Q: What does ML-r²SCAN give for Ni₂Sn₅ (P4/mbm, tetragonal)?
A: The modulus of elasticity in shear is 32.0 GPa.

Task: estimate the ML-r²SCAN result for Sr₂Pd₃Zn (P6₃/mmc, hexagonal).
Answer: modulus of elasticity in shear 30.1 GPa